Calculated results with some random noise added

1. ordered Hf₀.₅Zr₀.₅O₂ [Pc, #7], N_O-Al_Hf complex, an ordered alloy: approximate HSE (remark: Al_Hf–N_O(+4) has rearranged away from the named sites; the host may rearrange around N_O(+5); N_O(+5) may not be converged) E_b for Al_Hf¹⁻ + N_O⁵⁺ -> (Al_Hf–N_O)⁴⁺ (energy cost of separating the pair) 2.99 eV
2. monoclinic HfO₂ [P2₁/c, #14], Nb_Hf-Lu_Hf complex: approximate HSE E_b for E_F at midgap (energy cost of separating the pair) 0.3 eV
3. corundum (Al₂O₃), V_O-Ge_Al complex: approximate HSE (remark: Ge_Al–v_O can rearrange into a lower defect) (1+/0) defect level above the top of the valence band 5.57 eV
4. wurtzite GaN [P6₃mc, #186], V_Ga-Be_Ga complex: approximate HSE (remark: Be_Ga–v_Ga can rearrange into a lower defect) (1-/2-) defect level below the bottom of the conduction band 1.72 eV
5. C [Fd-3m, #227], Al_C-Al_C complex: approximate HSE E_b for Al_C¹⁻ + Al_C¹⁻ -> (Al_C–Al_C)²⁻ (energy cost of separating the pair) -4.18 eV